# Surrogate-model predictions for possibly hypothetical materials (not first-principles results)

[ML-r2SCAN on a learned potential's paths] Co3Ru3N (I-4m2), N migration by the vacancy mechanism, path: the easiest: diffusion energy barrier = 2.19 eV
[ML-r2SCAN on a learned potential's paths] Co₆O (P3̄1c, #163), O vacancy (V(O)) diffusion, path: the easiest: diffusion energy barrier = 2.03 eV
[ML-r2SCAN on a learned potential's paths] ScPo₂ (P3̄m1, #164), Po vacancy (V(Po)) diffusion, path: the easiest: diffusion energy barrier = 0.65 eV
[ML-HSE06 on a learned potential's paths] BaSr₂ZrO₅ (Immm, #71), Zr vacancy (V(Zr)) diffusion, ion charge: 2, path: the easiest: diffusion energy barrier = 2.68 eV
[ML-HSE06 on a learned potential's paths] BeSiO₃ (R3̄, #148), Beᵢ diffusion, ion charge: 2, path: the easiest: diffusion energy barrier = 1.12 eV
[ML-r2SCAN on a learned potential's paths] Ga2SbAsSe2 (P3m1), Ga migration by the interstitial mechanism, charge: 1, path: the easiest: diffusion energy barrier = 0.57 eV
[ML-r2SCAN on a learned potential's paths] Ga₃H₄C₁₀N₁₁ (Cm, #8), Ga vacancy (V(Ga)) diffusion, ion charge: 3, path: the easiest: diffusion energy barrier = 1.40 eV
[ML-HSE06 on a learned potential's paths] In₁₁GeAs₇Au₁₄Se₃₂ (P1̄, #2), Inᵢ diffusion, ion charge: 1, path: the easiest: diffusion energy barrier = 0.79 eV
[ML-HSE06 on a learned potential's paths] La₂Te₂S (R3̄m, #166), S vacancy (V(S)) diffusion, ion charge: -2, path: the easiest: diffusion energy barrier = 1.68 eV
[ML-r2SCAN on a learned potential's paths] Ti₃Ga (P6₃/mmc, #194), Tiᵢ diffusion, path: the easiest: diffusion energy barrier = 0.43 eV
[ML-r2SCAN on a learned potential's paths] V₅Ge (P3̄m1, #164), vanadium vacancy (v(V)) diffusion, path: the easiest: diffusion energy barrier = 0.61 eV
[ML-r2SCAN on a learned potential's paths] NiPd₃ (P4/mmm, #123), Pd vacancy (V(Pd)) diffusion, path: the easiest: diffusion energy barrier = 0.83 eV